Machine-learning estimates, not calculations

formula; functional; remark; result
P-421c Pd4Se(100) on P4/mbm Nb3Si2(100); surrogate r2SCAN+rVV10; -; work of separation per unit area 4.65 J/m²
cubic Rb2PbCl6(110) with an A15 W(110) overlayer; surrogate r2SCAN+rVV10; this method failed a lab check: work of separation; work of separation per unit area 1.96 J/m²
cubic SrF2(110) with a rhombohedral KDyS2(10-14) overlayer; surrogate r2SCAN+rVV10; -; work of separation per unit area 0.86 J/m²
cubic HfRu(111) with a hexagonal NbSe2(0001) overlayer; surrogate r2SCAN+rVV10; -; work of separation per unit area 2.42 J/m²
bixbyite Gd2O3(110) with a cubic GaP(110) overlayer; surrogate r2SCAN+rVV10; -; work of separation per unit area 1.3 J/m²
delafossite PtCoO2(0001) with a CdI2-type PdTe2(0001) overlayer; surrogate r2SCAN+rVV10; -; work of separation per unit area 3.4 J/m²
hexagonal Nb4AlC3(0001) with a rock-salt ThGe(100) overlayer; surrogate r2SCAN+rVV10; -; work of separation per unit area 3.06 J/m²
low-temperature CrI3(0001) with a trigonal TiTe2(0001) overlayer; surrogate r2SCAN+rVV10; this method failed a lab check: work of separation; work of separation per unit area 0.22 J/m²
trigonal SrMg2Sb2(0001) with an orthorhombic Cu3Sn(100) overlayer; surrogate r2SCAN+rVV10; this method failed a lab check: work of separation; work of separation per unit area 0.95 J/m²
Pb(001) on CaO(001) (rock salt structure); surrogate r2SCAN+rVV10; this method failed a lab check: a work of adhesion's change between two substrates; interface separation energy 0.43 J/m²
cubic LaMg2(100) with a cubic TaIr3(100) overlayer; surrogate r2SCAN+rVV10; -; work of separation per unit area 3.9 J/m²
interface between Rh(001) and C-terminated Ti3AlC(001); surrogate r2SCAN+rVV10; this method has passed no lab check, and failed one on pairs that react; interface separation energy 4.86 J/m²
interface between Li(110) and PdSi(011); surrogate r2SCAN+rVV10; this method has passed no lab check, and failed one on pairs that react; interface separation energy 2.32 J/m²
monoclinic Ga2Se3(010) with a cubic Ca(110) overlayer; surrogate r2SCAN+rVV10; this method failed a lab check: work of separation; work of separation per unit area 2.19 J/m²
Al(111) on TiSi2(001) (C54 structure); surrogate r2SCAN+rVV10; this method has passed no lab check, and failed one on pairs that react; interface separation energy 2.4 J/m²
high-temperature BaSiO3(001) with an orthorhombic BeSiN2(100) overlayer; surrogate r2SCAN+rVV10; -; work of separation per unit area 2.58 J/m²
cubic SrS(100) with a tetragonal AgAlSe2(110) overlayer; surrogate r2SCAN+rVV10; -; work of separation per unit area 0.61 J/m²
tetragonal NbTe4(110) with an orthorhombic ZrSi(010) overlayer; surrogate r2SCAN+rVV10; -; work of separation per unit area 0.9 J/m²
tetragonal BaTiO3(110) with a cubic Nb3Al2C(110) overlayer; surrogate r2SCAN+rVV10; this method failed a lab check: work of separation; work of separation per unit area 1.97 J/m²
Ni(111) on Ca-ended CaZrO3(010) (orthorhombic perovskite structure); surrogate r2SCAN+rVV10; this method failed a lab check: a work of adhesion's change between two substrates; interface separation energy 1.42 J/m²
P63/mmc Os(0001) on Fm-3m Na2Se(110); surrogate r2SCAN+rVV10; this method failed a lab check: work of separation; work of separation per unit area 1.18 J/m²
hexagonal TiB2(10-11) with a CaCu5-type YCo5(10-10) overlayer; surrogate r2SCAN+rVV10; -; work of separation per unit area 4.17 J/m²
tetragonal NbRu(111) with a hexagonal LaCu2(10-11) overlayer; surrogate r2SCAN+rVV10; -; work of separation per unit area 3.45 J/m²
interface between Fe(110) and Ni2Si(101); surrogate r2SCAN+rVV10; this method has passed no lab check, and failed one on pairs that react; interface separation energy 4.6 J/m²
Cmcm VB(010) on F-43m BN(110); surrogate r2SCAN+rVV10; this method failed a lab check: work of separation; work of separation per unit area 2.54 J/m²
R3m MoS2(0001) on P63/mmc GaS(0001); surrogate r2SCAN+rVV10; -; work of separation per unit area 0.28 J/m²
orthorhombic perovskite NdRhO3(100) with a cubic LaAlO3(110) overlayer; surrogate r2SCAN+rVV10; -; work of separation per unit area 3.24 J/m²
rhombohedral Bi2GeTe4(0001) with a D03 Fe3Si(111) overlayer; surrogate r2SCAN+rVV10; this method failed a lab check: work of separation; work of separation per unit area 1.48 J/m²
Pm-3m NiAl(110) on R-3m KPrTe2(0001); surrogate r2SCAN+rVV10; this method failed a lab check: work of separation; work of separation per unit area 0.4 J/m²
Fm-3m Ca(111) on C2/m Y2Si2O7(110); surrogate r2SCAN+rVV10; this method failed a lab check: work of separation; work of separation per unit area 1.1 J/m²
orthorhombic V6Si5(110) with a tetragonal Hf2Si(001) overlayer; surrogate r2SCAN+rVV10; -; work of separation per unit area 4.15 J/m²
delafossite PtCoO2(01-12) with a B1 NdS(100) overlayer; surrogate r2SCAN+rVV10; -; work of separation per unit area 2.29 J/m²